Surrogate-model predictions for materials that may not exist

ML-r2SCAN+rVV10 shifted to the HSE06 gap gives C16H12O2Nb2 in No. 14 a photon energy at which the direct absorption coefficient reaches 10 μm⁻¹ of 3.37 eV.
ML-r2SCAN shifted to the HSE06 gap+SOC predicts that HfMgZr3Bi5O18 in P1 has a photon energy at which the direct absorption coefficient reaches 10 μm⁻¹ of 2.16 eV.
ML-r2SCAN shifted to the HSE06 gap gives AgCuHfTe3 in No. 173 a photon energy at which the direct absorption coefficient reaches 10 μm⁻¹ of 1.60 eV.
ML-r2SCAN+rVV10 shifted to the HSE06 gap predicts that C4H14Sb2O7Se2Zn in P-1 has a photon energy at which the direct absorption coefficient reaches 10 μm⁻¹ of 4.93 eV.
ML-r2SCAN+rVV10 shifted to the HSE06 gap predicts that Fr2Cs3Te2H2AuO in No. 15 has a photon energy at which the direct absorption coefficient reaches 10 μm⁻¹ of 2.88 eV.
ML-r2SCAN+rVV10 shifted to the HSE06 gap predicts that C15H24Br2FeN24O8 in No. 146 has a photon energy at which the direct absorption coefficient reaches 10 μm⁻¹ of 4.51 eV.
ML-r2SCAN+U shifted to the HSE06 gap gives Ca2SiWO6 in No. 70 a photon energy at which the direct absorption coefficient reaches 10 μm⁻¹ of 3.27 eV.
ML-r2SCAN shifted to the HSE06 gap predicts that Rb2Ca2WO6 in No. 12 has a photon energy at which the direct absorption coefficient reaches 10 μm⁻¹ of 5.20 eV.
ML-r2SCAN shifted to the HSE06 gap predicts that K2LiAsO4 in P212121 has a photon energy at which the direct absorption coefficient reaches 10 μm⁻¹ of 7.04 eV.
ML-r2SCAN+rVV10 shifted to the HSE06 gap predicts that (CNS3Br)(SbF6) in No. 2 has a photon energy at which the direct absorption coefficient reaches 10 μm⁻¹ of 1.79 eV.
ML-r2SCAN+U shifted to the HSE06 gap gives perovskite sodium nickel fluoride a photon energy at which the direct absorption coefficient reaches 10 μm⁻¹ of 6.86 eV.
ML-r2SCAN shifted to the HSE06 gap predicts that LiTlCa2O4 in P212121 has a photon energy at which the direct absorption coefficient reaches 10 μm⁻¹ of 3.62 eV.
ML-r2SCAN+rVV10 shifted to the HSE06 gap predicts that C10H15N5Se4 in P21 has a photon energy at which the direct absorption coefficient reaches 10 μm⁻¹ of 3.13 eV.
ML-r2SCAN+U shifted to the HSE06 gap predicts that Mg2SeSO6 in No. 186 has a photon energy at which the direct absorption coefficient reaches 10 μm⁻¹ of 6.40 eV.
ML-r2SCAN+rVV10 shifted to the HSE06 gap gives Tl2BaS2 in No. 166 a photon energy at which the direct absorption coefficient reaches 10 μm⁻¹ of 3.11 eV.
ML-r2SCAN shifted to the HSE06 gap predicts that Na2ZnGe2O6 in No. 43 has a photon energy at which the direct absorption coefficient reaches 10 μm⁻¹ of 5.63 eV.
ML-r2SCAN+U shifted to the HSE06 gap gives MnWO3 in No. 148 a photon energy at which the direct absorption coefficient reaches 10 μm⁻¹ of 1.86 eV.
ML-r2SCAN shifted to the HSE06 gap predicts that DyNb7O19 in P-6c2 has a photon energy at which the direct absorption coefficient reaches 10 μm⁻¹ of 4.49 eV.
ML-r2SCAN+rVV10 shifted to the HSE06 gap predicts that BiSnF5 in C2/m has a photon energy at which the direct absorption coefficient reaches 10 μm⁻¹ of 4.73 eV.
ML-r2SCAN shifted to the HSE06 gap gives SrNdCrWF12 in P1 a photon energy at which the direct absorption coefficient reaches 10 μm⁻¹ of 6.14 eV.
ML-r2SCAN+rVV10 shifted to the HSE06 gap gives Rb2Bi2Hf3S10 in No. 84 a photon energy at which the direct absorption coefficient reaches 10 μm⁻¹ of 2.92 eV.
ML-r2SCAN shifted to the HSE06 gap predicts that BaSrAg2Te2F2 in No. 99 has a photon energy at which the direct absorption coefficient reaches 10 μm⁻¹ of 3.35 eV.
ML-r2SCAN shifted to the HSE06 gap predicts that ZrMo3S4 in P-1 has a photon energy at which the direct absorption coefficient reaches 10 μm⁻¹ of 1.54 eV.
ML-r2SCAN shifted to the HSE06 gap+SOC predicts that CuV4O11 in No. 8 has a photon energy at which the direct absorption coefficient reaches 10 μm⁻¹ of 3.38 eV.
ML-r2SCAN shifted to the HSE06 gap predicts that Ba2Al(OH)7 in No. 15 has a photon energy at which the direct absorption coefficient reaches 10 μm⁻¹ of 7.36 eV.
ML-r2SCAN+rVV10 shifted to the HSE06 gap predicts that KNaPb2Br6 in No. 146 has a photon energy at which the direct absorption coefficient reaches 10 μm⁻¹ of 4.06 eV.
ML-r2SCAN+U shifted to the HSE06 gap gives NbV2InS2O12 in P-1 a photon energy at which the direct absorption coefficient reaches 10 μm⁻¹ of 3.44 eV.
ML-r2SCAN shifted to the HSE06 gap gives Fr3PtH5 in No. 127 a photon energy at which the direct absorption coefficient reaches 10 μm⁻¹ of 3.97 eV.
ML-r2SCAN+U shifted to the HSE06 gap gives CsK3Mn2F12 in P-4m2 a photon energy at which the direct absorption coefficient reaches 10 μm⁻¹ of 6.13 eV.
ML-r2SCAN shifted to the HSE06 gap predicts that Na2BeGe2O6 in No. 43 has a photon energy at which the direct absorption coefficient reaches 10 μm⁻¹ of 6.44 eV.
ML-r2SCAN+U shifted to the HSE06 gap predicts that Lu2Ru2O7 in Pmn21 has a photon energy at which the direct absorption coefficient reaches 10 μm⁻¹ of 1.85 eV.
ML-r2SCAN shifted to the HSE06 gap predicts that BNbO4 in No. 113 has a photon energy at which the direct absorption coefficient reaches 10 μm⁻¹ of 4.70 eV.